Output of a DFT surrogate for real and hypothetical materials.

We ran ML-r2SCAN+rVV10 on glassy Hf-doped Al2O3 (5 cation % Hf) (remark: a learned potential made the glass) and found that its density (d) is 3.62 g/cc. When Sn9Co12Cr4V10Ba in P1, #1 is calculated with ML-DFT-HSE06, the predicted electronic band gap is 0.00 eV.